Q: What does ML-r2SCAN give for Ca3Zn4Ge4 (space group Immm)?
A: The plasma frequency is 2.8 eV.

Task: estimate the ML-r2SCAN+rVV10 result for glassy lead-silicon-selenium (38 at.% Pb, 22 at.% Si and 40 at.% Se) (remark: a learned potential made the glass).
Answer: formation energy -0.3 eV atom⁻¹

Q: What does ML-r2SCAN give for CeMnO2 (space group Imma)?
A: The bulk modulus K is 123 GPa.

Q: What does ML-r2SCAN give for a (001)-oriented surface of Pd6SnB2 (space group C2/m)?
A: The work function is 4.6 eV.